* ErRh3Zn2 (P-3m1), (01-11) surface: an ML model of the study of adsorption in HSE06 (starting from r²SCAN+rVV10's structures) adsorption energy of O by HSE06 -0.40 eV
* ZnPtSi (Pnma, orthorhombic), (210) surface: an ML model of the study of adsorption in HSE06+D4 (starting from r²SCAN's structures) adsorption energy of OH by HSE06+D4 -1.04 eV
* Cr₄ZnGaN₂ (P6̄m2, hexagonal), (112̄0) surface: ML-r²SCAN adsorption energy of H by r2SCAN -0.48 eV
* Pd8Rh2P (C2/m), (201) surface: ML-RPBE adsorption energy of N by RPBE 0.26 eV
* MoSi (P2₁3, cubic), (100) surface: an ML model of the study of adsorption in HSE06+D4 (starting from r²SCAN's structures) adsorption energy of F by HSE06+D4 -1.42 eV
* LaMnRuC2 (I-4m2), (100) surface: an ML model of the study of adsorption in HSE06+D4 (starting from r²SCAN's structures) adsorption energy of CO by HSE06+D4 -2.34 eV
* YZnAg (P6̄2m, hexagonal), (112̄1) surface: an ML model of the study of adsorption in HSE06+D4 (starting from r²SCAN's structures) adsorption energy of H by HSE06+D4 -0.89 eV
* Sc₆TaNi₃S₆ (P3̄m1, trigonal), (112̄0) surface: ML-RPBE adsorption energy of Cl by RPBE -2.28 eV
* BaRuO₃ (P6₃/mmc, hexagonal), (101̄0) surface: an ML model of the study of adsorption in HSE06+D4 (starting from r²SCAN's structures) adsorption energy of O by HSE06+D4 0.85 eV
* Cs₂YScFe₂Te₆ (P2₁2₁2₁, orthorhombic), (001) surface: an ML model of the study of adsorption in HSE06 (starting from r²SCAN+rVV10's structures) adsorption energy of O by HSE06 1.16 eV
* Pt₅Ti₃ (Cmmm, orthorhombic), (221) surface: ML-RPBE adsorption energy of S by RPBE -1.99 eV
* Te₇Ga₂ (R3̄m, rhombohedral), (0001) surface: ML-r²SCAN adsorption energy of COOH by r2SCAN 0.26 eV
* Ti₅Nb₄Fe₄Si₇Ge₃ (I4/mmm, tetragonal), (001) surface: an ML model of the study of adsorption in HSE06 (starting from r²SCAN's structures) adsorption energy of H by HSE06 -0.34 eV
* Mg₂Si₃ (P6₃/mmc, hexagonal), (101̄0) surface: ML-RPBE adsorption energy of OH by RPBE -1.14 eV
* HgTm₂Se₄ (P2/m, monoclinic), (100) surface: ML-RPBE adsorption energy of H by RPBE 0.73 eV
* Cu₃TaSe₄ (P4̄3m, cubic), (100) surface: an ML model of the study of adsorption in HSE06+D4 (starting from r²SCAN+rVV10's structures) adsorption energy of CO by HSE06+D4 -1.24 eV
* TiCuSi₂ (P4/nmm, tetragonal), (001) surface: ML-r²SCAN adsorption energy of S by r2SCAN -2.07 eV
* Ru2TcAl (Fm-3m), (211) surface: an ML model of the study of adsorption in HSE06 (starting from r²SCAN's structures) adsorption energy of H by HSE06 -0.89 eV
* TbZr₂NbTlPd (C2/m, monoclinic), (010) surface: an ML model of the study of adsorption in HSE06+D4 (starting from r²SCAN+rVV10's structures) adsorption energy of CO by HSE06+D4 -3.20 eV
* Sr₃Y₂₁Th₈ (P4/mnc, tetragonal), (100) surface: an ML model of the study of adsorption in HSE06+D4 (starting from r²SCAN's structures) adsorption energy of O by HSE06+D4 -3.69 eV
* Ir₃Al (Fm3̄m, cubic), (110) surface: an ML model of the study of adsorption in HSE06+D4 (starting from r²SCAN's structures) adsorption energy of CO by HSE06+D4 -2.48 eV
* CaSnSe₂ (P4/mmm, tetragonal), (100) surface: ML-RPBE adsorption energy of H by RPBE 1.14 eV
* ErCr₂P₂ (I4/mmm, tetragonal), (101) surface: ML-RPBE adsorption energy of H by RPBE -0.41 eV
* Fe3Ge (P63/mmc), (10-10) surface: ML-RPBE adsorption energy of N by RPBE -0.24 eV
* Ni₂Sn (P6₃/mmc, hexagonal), (112̄0) surface: ML-RPBE adsorption energy of H by RPBE -0.46 eV
* CeTh₂Mn₅CuS₁₁ (Amm2, orthorhombic), (100) surface: an ML model of the study of adsorption in HSE06 (starting from r²SCAN's structures) adsorption energy of S by HSE06 -0.68 eV
* CaY3TlCo8Sn3 (P1), (1-11) surface: ML-RPBE adsorption energy of H by RPBE -0.74 eV
* Li₃Ir (P6̄m2, hexagonal), (303̄1) surface: an ML model of the study of adsorption in HSE06+D4 (starting from r²SCAN's structures) adsorption energy of CO by HSE06+D4 -2.39 eV
* Zr₂InN MAX phase, (101̄0) surface: ML-RPBE adsorption energy of H by RPBE -0.55 eV
* Sc7Si2Te2 (Imm2), (132) surface: ML-RPBE adsorption energy of C by RPBE 1.02 eV
* HfAlC (P1̄, triclinic), (12̄0) surface: ML-r²SCAN adsorption energy of H by r2SCAN -0.81 eV
* NaPrTe₂ (I4₁/amd, tetragonal), (112) surface: ML-RPBE adsorption energy of CO by RPBE -0.34 eV